Predictions of a model fitted to DFT for real and hypothetical materials.

When C₁₉H₁₃IP₂ in P1̄ is calculated with ML-r2SCAN+rVV10, the estimated band gap is 3.00 eV. We ran ML-r2SCAN+rVV10 on Nb₄YSe₈ in P6₃/mmc and found that its estimated band gap is 0.00 eV.